| compound | space group | theory | electronic permittivity |
|---|---|---|---|
| Co2RhS4 | Imma | ML-r²SCAN | 17 |